Mn$_{0.98}$Mg$_{0.01}$Ca$_{0.0097}$Al$_{0.0003}$CO$_3$ has an ML-estimated elastic constant C44 of approximately 40.7 GPa.
Parameter used for K$_{0.99}$Rb$_{0.01}$I — ML-estimated elastic stiffness c_44: 3.57 GPa
Update: Fe6Ge3Si ML-estimated elastic constant c44 is 47.0 gigapascals.